ML-DFT-r2SCAN gives Sb2Te2O7 (10-1) in C2/m, no. 12 an ionisation energy of 5.6 eV.

ML-r2SCAN+U and HSE06 gives BeV3Co5Se8O8 in P-1, no. 2 a clamped-ion dielectric permittivity ε(∞) of 8.

ML-r2SCAN+U gives Mn(SbF4)F (110) in C2/c, no. 15 a γ_surf of 0.2 J m-2.

ML-r2SCAN+rVV10 gives the Pnma YF3(101)/Pmn21 Cu2CdSiSe4(010) interface (remark: this method failed a lab check) a work of separation of 0.4 J m-2.

ML-DFT-r2SCAN predicts that the (10-1) surface of Rh3IrGe4 in Pm has a work function of 4.7 eV.

ML-DFT-r2SCAN gives SrS3 (100) in P-421m, no. 113 a γ_surf of 0.4 J m-2.

ML-DFT-r2SCAN predicts that Co5Pd4Ge in P4/m, no. 83 has a predicted energy band gap of 0.0 eV.

ML-r2SCAN+rVV10 predicts that NaCa4Sb3 (10-11) in P63/mmc, no. 194 has a γ_surf of 0.7 J m-2.

ML-DFT-r2SCAN predicts that K3NaPt2O6 in C2/m, no. 12 (remark: without LO-TO splitting) has a highest Γ-point phonon frequency of 561 cm-1.

ML-r2SCAN, quasi-harmonic to first order gives Er3O3N in P63/m an average linear CTE at 300 K (r2SCAN) of 7 10⁻⁶/K.

an ML model of a learned potential predicts that amorphous As90Ta7Y3 oxide has a mass density (ρ) of 3.9 g/cm³.

ML-r2SCAN+rVV10 with HSE06 band edges predicts that Pd(001) in contact with SrO(001) has an n-SBH of 2.7 eV.

ML-r2SCAN+rVV10 with HSE06 band edges gives C2/m Ni3Sn4(100) on Pnnm InS(100) (remark: this method failed a lab check) an n-SBH of 0.2 eV.

ML-r2SCAN on a learned potential's paths gives C migration by the interstitial mechanism in Hf2Zr6Ga2C3N in Cm (path: the easiest) an activation barrier for hopping of 1.6 eV.

ML-DFT-HSE06 gives a substitutional Nb impurity at the Ti site in Bi2Ti2O7 in C2/m, no. 12 (remark: further charges may be stable) a (0/-) acceptor level above the valence band of 3.5 eV.

ML-r2SCAN+rVV10 with HSE06 band edges gives a vacancy on the Ag sublattice in SrAg2SnSeS3 in P1, no. 1 (remark: further charges may be stable) a (0/-) acceptor level above the valence band of 0.0 eV.

ML-r2SCAN+rVV10 gives the Mo(111)/1L-BiOCl junction a work of separation without relaxation of 0.8 J m-2.

ML-DFT-r2SCAN gives a Zr2Si contact to GaN(000-1) an energy per unit interface area of -1.1 J m-2.

ML-r2SCAN+rVV10 predicts that a bilayer of Na2Pt(OH)6 (remark: this method failed a lab check) has a work of separation of 0.62 J m-2.

ML-DFT-r2SCAN predicts that YScGeO5 in C2/c, no. 15 has a CBM effective mass of 0.5 m_e.

ML-DFT-r2SCAN predicts that YRh5Hg2 (110) in I4/mmm, no. 139 has a work function of 4.2 eV.

ML-DFT-HSE06 predicts that LiHf6VN7 in Pm-3m, no. 221 has a predicted energy band gap of 0.0 eV.

ML-r2SCAN with HSE06 band edges gives Sb on Te's site in TeO3 in R-3c (remark: further charges may be stable) a (0/-) acceptor level above the valence band of 1.1 eV.

ML-r2SCAN+rVV10 gives KNbOx glass (K:Nb = 74:26) (remark: a learned potential made the glass) a formation energy E_f of -2.3 eV/atom.

ML-r2SCAN+rVV10 gives Mg19Sb13 in P2/m, no. 10 a modulus of rigidity of 17 GPa.

ML-DFT-HSE06 predicts that Ga2Ge2O7 in P21/c has a clamped-ion dielectric permittivity ε(∞) of 3.2.

ML-r2SCAN+rVV10 predicts that H4C6Se2S3I in R3, no. 146 has an effective mass (holes) of 4 m_e.

ML-DFT-r2SCAN gives Zr6W3N7 in Pnnm, no. 58 a bulk modulus B_0 of 279 GPa.

ML-r2SCAN+U gives the (01-11) surface of SrGeOS2 in P-3 an ionisation energy of 6.1 eV.

ML-DFT-r2SCAN gives a single titanium impurity atom in body-centered cubic Mo an impurity solution energy relative to its pure element of -1.0 eV.

ML-DFT-r2SCAN predicts that the Al2O3/Cu3Si interface (remark: a learned potential made the glass; this method failed a lab check) has an EWF of 4.2 eV.

ML-DFT-r2SCAN predicts that SrPt2S3 in P41212, no. 92 has an optical dielectric constant calculated with r2SCAN of 8.